Estimates, from a fitted model

Columns: ML-estimated Young's modulus [GPa]; ML-estimated average volume per atom [Å³]; ML-estimated formation enthalpy [eV/atom]
La0.04Tb0.96: 54 32.1 -0.06
Si0.56Ge0.44: 144 21.0 -0.04
Ti2ClO: 117 14.74 -2.06
Cr4GaN3: 282 10.10 -0.52
MgInRh2: 181 15.53 -0.59
Cu3Si: 167 11.92 -0.09
TiGe3: 184 16.41 -0.34
Ag0.55Cu2.45PS4: 77 18.24 -0.36
ZrGe: 192 18.64 -0.92
Si3GdAlMn3: 199 15.25 -0.50
Ni0.2Au0.8: 105 15.68 0.03
ZrCo5: 189 12.92 -0.21
Ti0.71Al0.29N: 450 9.40 -1.72
S0.8O0.2: 16.7 23.2 -0.32
Sn0.97Mn0.03 (Fm-3m): 55 27.1 -0.04
CuPt6.93Ni0.07: 204 14.65 -0.04
Co2.8V0.2O4: 188 9.58 -1.45
Ti0.44Zr0.56B2: 543 9.45 -1.08
GeN3: 130 12.16 0.36
SrLi2Cd2Sn2: 53 24.2 -0.42
Ta3.71Ti4.29O0.02: 89 17.72 -0.03
LiCeF4: 90 12.97 -4.02
Sm2Zr2S7: 100 21.6 -2.08
FeZn: 140 12.98 -0.04